Machine-learning estimates:

Calculations on monolayer WSSe (Se side down) on IrTe2 with ML-r²SCAN+rVV10 with HSE06 band edges (remark: this method failed a lab check) yield an n-SBH of 1.4 eV.

Calculations on Cu2CoScO5 [P21] with ML-r²SCAN+U yield an effective hole mass of 5 m_e.

Calculations on a CaYMnNbO6(230) slab [Pc, #7] (from the bulk band edges) with ML-HSE06 yield a VBM depth below vacuum of 5.8 eV.

Calculations on a-La2O3–MgO (35.1 mol% La2O3, 64.9 mol% MgO) with ML-r²SCAN+rVV10 (remark: a learned potential made the glass) yield a per-atom formation energy of -3.3 eV/atom.

Calculations on SiGa in contact with ZrO2 with ML-r2SCAN (remark: a learned potential made the glass) yield an unrelaxed W_sep of 1.5 J/m^2.

With ML-r2SCAN, we obtain for InBiP2 [P-4m2, #115] a direction-averaged phonon thermal conductivity of the isotopically pure crystal at 300 K from the Boltzmann transport equation with r2SCAN of 10 W/m·K.

Calculations on Sr2PaP3 [C2/m] with ML-r2SCAN (remark: without LO-TO splitting) yield a highest phonon wavenumber at q = 0 (without LO–TO splitting) of 296 1/cm.

Calculations on K2Sr2In4CoS14 [C2/c, #15] with ML-r²SCAN and r²SCAN+rVV10 yield an ε(0) of 11.